interface of Al0.6875Ga0.3125P0.625Sb0.375 with gallium arsenide, strained to InP (001) by ML-HSE06 with spin–orbit coupling → predicted bandgap of Al0.6875Ga0.3125P0.625Sb0.375 1.24 eV
interface of cadmium sulfide with cadmium selenide, strained to In0.75Al0.25As (001) by ML-HSE06 with spin–orbit coupling → predicted bandgap of CdS 1.97 eV
interface of GaAs0.9375P0.0625 with gallium arsenide, strained to InP (001) by ML-HSE06 with spin–orbit coupling → predicted bandgap of GaAs0.9375P0.0625 0.67 eV
In0.25Ga0.75As/Al0.125Ga0.875As0.25P0.75 on GaP(110) by ML-HSE06 with spin–orbit coupling → predicted bandgap of In0.25Ga0.75As 0.72 eV
interface of In0.25Al0.75Sb with In0.6875Ga0.3125Sb, strained to In0.5625Al0.4375Sb (001) by ML-HSE06 with spin–orbit coupling → predicted bandgap of In0.25Al0.75Sb 1.23 eV
AlAs/GaAs0.6875P0.3125 on Ge(001) by ML-HSE06 with spin–orbit coupling → predicted bandgap of AlAs 1.93 eV
interface of Al0.75Ga0.25As0.5625Sb0.4375 with zinc sulfide, strained to InP (110) by ML-HSE06 with spin–orbit coupling → predicted bandgap of Al0.75Ga0.25As0.5625Sb0.4375 1.58 eV
interface of Al0.0625Ga0.9375As with magnesium sulfide, strained to InP (001) by ML-HSE06 with spin–orbit coupling → predicted bandgap of Al0.0625Ga0.9375As 0.73 eV
In0.25Ga0.75Sb/In0.0625Al0.25Ga0.6875Sb on In0.125Al0.875Sb(001) by ML-HSE06 with spin–orbit coupling → predicted bandgap of In0.25Ga0.75Sb 0.305 eV
interface of In0.375Al0.625Sb with In0.5625Ga0.4375As0.3125Sb0.6875, strained to InP0.8125Sb0.1875 (001) by ML-HSE06 with spin–orbit coupling → predicted bandgap of In0.375Al0.625Sb 1.02 eV
interface of Si0.78125Ge0.21875 with silicon, strained to Si0.5625Ge0.4375 (110) by ML-HSE06 with spin–orbit coupling → predicted bandgap of Si0.78125Ge0.21875 1.01 eV
interface of In0.3125Ga0.6875As0.3125Sb0.6875 with In0.125Al0.875Sb, strained to GaAs (001) by ML-HSE06 with spin–orbit coupling → predicted bandgap of In0.3125Ga0.6875As0.3125Sb0.6875 0.376 eV
interface of GaAs0.5Sb0.5 with Al0.3125Ga0.6875As0.75Sb0.25, strained to Ge (110) by ML-HSE06 with spin–orbit coupling → predicted bandgap of GaAs0.5Sb0.5 0.69 eV
interface of Al0.875Ga0.125P with AlAs0.625P0.375, strained to GaAs (001) by ML-HSE06 with spin–orbit coupling → predicted bandgap of Al0.875Ga0.125P 1.87 eV
In0.3125Al0.6875Sb/In0.0625Al0.9375Sb on GaSb(001) by ML-HSE06 with spin–orbit coupling → predicted bandgap of In0.3125Al0.6875Sb 1.23 eV
interface of gallium antimonide with In0.1875Al0.8125As0.1875Sb0.8125, strained to GaSb (001) by ML-HSE06 with spin–orbit coupling → predicted bandgap of GaSb 0.58 eV